# Approximate values from a learned model for known or invented materials

According to ML-r²SCAN, non-crystalline Si-Ti-O-N (cation ratio Si:Ti = 96:4, N/(N+O) = 0.14) (remark: a learned potential made the glass) has a predicted band gap E$_g$ including band-tail states of 2.72 eV.
At the ML-r²SCAN level, non-crystalline Si-La-Y-O-N (cation ratio Si:La:Y = 50:41:9, N/(N+O) = 0.28) (remark: a learned potential made the glass) shows a predicted band gap E$_g$ including band-tail states of 3.29 eV.
According to ML-r²SCAN, non-crystalline LaAlSiO$_x$ (La:Al:Si = 58:25:17) (remark: a learned potential made the glass) has a predicted band gap E$_g$ including band-tail states of 4.23 eV.
At the ML-r²SCAN level, non-crystalline silicon lanthanum oxide (La/(Si+La) = 0.07) (remark: a learned potential made the glass) shows a predicted band gap E$_g$ including band-tail states of 4.86 eV.
According to ML-r2SCAN+D3, amorphous Si17Se15S68 (remark: a learned potential made the glass) has a predicted energy gap excluding band tails of 2.43 eV.
At the ML-r2SCAN+D3 level, non-crystalline GeSe (atomic ratio Ge:Se = 10:90) (remark: a learned potential made the glass) shows a predicted energy gap excluding band tails of 1.70 eV.
According to ML-HSE, amorphous As80Ti20 oxynitride with 14% N (remark: a learned potential made the glass) has a predicted band gap E$_g$ including band-tail states of 3.27 eV.
According to ML-HSE, non-crystalline AlYSiO$_x$ (Al:Y:Si = 62:19:19) (remark: a learned potential made the glass) has a predicted band gap E$_g$ including band-tail states of 5.45 eV.
At the ML-r2SCAN+D3 level, non-crystalline Si–As–Se–S (6 at.% Si, 56 at.% As, 23 at.% Se and 15 at.% S) (remark: a learned potential made the glass) shows a predicted energy gap excluding band tails of 1.62 eV.
According to ML-HSE, amorphous Ge18Te57S25 (remark: a learned potential made the glass) has a predicted energy gap excluding band tails of 1.57 eV.
According to ML-HSE, non-crystalline Si-Al-O-N (cation ratio Si:Al = 52:48, N/(N+O) = 0.34) (remark: a learned potential made the glass) has a predicted band gap E$_g$ including band-tail states of 4.44 eV.
According to ML-r2SCAN+D3, non-crystalline Ge–As–Se (34 at.% Ge, 11 at.% As and 55 at.% Se) (remark: a learned potential made the glass) has a predicted energy gap excluding band tails of 1.55 eV.